# Values estimated by a neural network for real and hypothetical materials

formula; symmetry; case; functional; result
Sr3TePb3Se2O18; No. 156; absolute temperature 300 K; ML-r2SCAN; phonon thermal conductivity of the isotopically pure crystal 1.13 W/m-K
Fe (iron); No. 217; isolated Mg impurity; ML-r2SCAN; solution energy relative to the elemental solute 0.99 eV
(10-11)-oriented Mg3Ta2N4 surface; No. 194; -; ML-r2SCAN; workfunction 3.57 eV
(011)-oriented SrAl3Sn8Mo9 surface; No. 22; -; an ML model of the study of adsorption in HSE06+D4 (starting from r²SCAN's structures); S adsorption energy (HSE06+D4) -2.37 eV